Learned estimates of DFT results for possibly hypothetical materials

Calculations on Ba2SrSbAs in P-43n, #218 (at 300 K) with ML-r2SCAN+rVV10 yield a thermal diffusivity of the lattice of 0.9 mm²/s.

Calculations on gallium(I) selenide in P4/nmm, #129 with ML-r²SCAN yield a longitudinal elastic wave velocity (vl) of 3.8 km s⁻¹.